| compound | symmetry | case | method | remark | transition level above valence band (+1/0) [eV] |
|---|---|---|---|---|---|
| CuMg2GaSe4 | I-42m, No. 121 | Ga on the Mg site (Ga_{Mg}) | ML-r2SCAN with HSE06 band edges | further charges may be stable | 2.11 |
| La3CuGeS7 | P6_3, No. 173 | Zr substituting for La (Zr_{La}) | ML-DD-RSH-CAM | further charges may be stable | 2.29 |